Estimates, from a fitted model

For each compound: ML-estimated band gap [eV]; ML-estimated total thermal conductivity [W/(m K)]; ML-estimated modulus of rigidity [GPa]; ML-estimated bulk modulus [GPa]; ML-estimated atomic volume [Å³ per atom]
KYC2O6 | 6.17, 2.20, 26.0, 53, 13.2
Bi0.26Sb1.74S3 | 1.47, 0.87, 17.4, 31.3, 24
Sc0.85In0.15BO3 | 5.63, 9.5, 72, 168, 10.3
Cs6Na3GaAs4 | 0.79, 0.479, 7.9, 18.6, 36
CsSnAs | 0.63, 1.01, 13.4, 24.9, 36
Ga2SnPbS6 | 2.08, 0.94, 18.4, 32.9, 24
Y1.5Mn2La0.5Se2O3 | 1.54, 1.99, 43.4, 82, 17.1
InHg4As0.69Br5.31 | 2.23, 0.322, 8.4, 21.8, 30
Ni0.7Cu0.3C2O2N2 | 2.73, 3.80, 17.0, 30.3, 13.9
La4Fe(AsS5)2 | 1.33, 1.15, 25.3, 58, 23
Sr3Li13FeP7 | 1.38, 2.39, 35.1, 42.7, 17.6
TiFe(BiO3)2 | 1.62, 1.62, 46.1, 97, 12.9
SrCu2SnO4 | 1.89, 3.05, 33.3, 92, 14.5
MgAg2GeS4 | 2.73, 0.66, 17.3, 58, 22
KTaSe3 | 0.70, 0.76, 13.0, 28.4, 27
La0.69Ca2.31Te4 | 1.09, 2.08, 21.0, 41.7, 32
Dy1.8Eu0.2O3 | 4.49, 4.41, 66, 149, 15.0
Se4SiZn2 | 2.96, 2.28, 25.2, 48.6, 23
SrNb3Ag2PO8 | 1.84, 1.21, 63, 136, 13.5
Ir2PbO6 (space group P-31m) | 0.43, 5.9, 43.0, 123, 13.5
HoFe0.24V0.76O3 (space group Pnma) | 1.29, 3.00, 75, 175, 11.4
Cs0.06Tl0.94TmSe2 (space group R-3m) | 1.53, 0.98, 24.3, 42.5, 28
Zn0.13In1.87O3 | 3.61, 7.4, 61, 174, 12.8
AgIn(SeO4)2 | 3.16, 1.92, 21.7, 49.4, 14.1
BaHf(PO4)2 | 6.51, 2.84, 40.0, 61, 14.4
DyAs0.25Ge0.75S | 1.07, 6.4, 47.8, 85, 21
Rb2Ta4O11 (space group R-3c) | 3.90, 2.20, 63, 121, 14.5
K0.03Na0.97PO3 | 7.14, 1.94, 21.4, 37.5, 13.2
Ho2O2(SiN2) | 4.18, 4.46, 68, 160, 13.3
RuS1.9305Se0.0195 | 1.37, 17.7, 131, 191, 14.7
HfTa10N18 | 1.71, 5.9, 129, 281, 11.5
Ca7Si5S15 | 3.74, 2.65, 23.6, 48.2, 23